{"compound": "AgCd3Be(AsO4)3", "space_group": "C2/c", "method": "ML-r2SCAN+rVV10", "compression modulus [GPa]": 105}
{"compound": "LiAuI4", "space_group": "P21/c", "method": "ML-r2SCAN+rVV10", "compression modulus [GPa]": 17.1}
{"compound": "Co2CrRh3S8", "space_group": "R-3m", "method": "ML-r2SCAN+rVV10", "compression modulus [GPa]": 110}
{"compound": "CaLa2Ru", "space_group": "P21/m", "method": "ML-r2SCAN", "compression modulus [GPa]": 26.6}
{"compound": "Ca2Au2Bi", "space_group": "P4/mbm", "method": "ML-r2SCAN", "compression modulus [GPa]": 58}
{"compound": "KLiYb2F8", "space_group": "Imm2", "method": "ML-r2SCAN", "compression modulus [GPa]": 78}
{"compound": "NaMn4Fe3Ge7", "space_group": "P-6", "method": "ML-r2SCAN", "compression modulus [GPa]": 84}
{"compound": "HfRu3", "space_group": "P63/mmc", "method": "ML-PBEsol", "compression modulus [GPa]": 261}
{"compound": "Sr6Cu4Ni3Bi3Sb4", "space_group": "P63mc", "method": "ML-r2SCAN", "compression modulus [GPa]": 55}
{"compound": "Si8IrPd2Pt", "space_group": "R-3", "method": "ML-r2SCAN", "compression modulus [GPa]": 158}
{"compound": "La7NbTe7F12", "space_group": "I-4", "method": "ML-r2SCAN+rVV10", "compression modulus [GPa]": 72}
{"compound": "UGa6O12", "space_group": "R-3", "method": "ML-r2SCAN", "compression modulus [GPa]": 198}